| compound | symmetry | functional | estimated band gap Eg [eV] |
|---|---|---|---|
| Sc3Ni4Ge4 | Immm | ML-r2SCAN | 0.00 |